Surrogate-model predictions

{"formula": "4H-silicon carbide", "case": "Li_i–Si_C pair", "xc": "ML-estimated HSE06", "binding energy Eb for Si_C⁰ + Li_i⁺¹ -> (Si_C-Li_i)⁺¹ (> 0 is attractive) [eV]": 0.36}
{"formula": "monoclinic hafnium oxide", "sg": "P2_1/c", "case": "N_O–As_O pair", "xc": "estimated HSE06", "binding energy Eb for neutral defects (> 0 is attractive) [eV]": 2.22}
{"formula": "α-quartz silica", "case": "Sr_Si–Ga_Si pair", "xc": "ML-HSE06", "binding energy Eb for neutral defects (> 0 is attractive) [eV]": 1.95}
{"formula": "wurtzite GaN", "sg": "P63mc", "case": "Sb on Ga's site next to interstitial Cu", "xc": "ML-HSE06", "binding energy Eb for EF at the VBM (> 0 is attractive) [eV]": -1.52}
{"formula": "θ-Al2O3", "sg": "C2/m", "case": "Ag on Al's site next to Ga on Al's site", "xc": "ML-HSE06", "binding energy Eb for EF at the VBM (> 0 is attractive) [eV]": -0.06}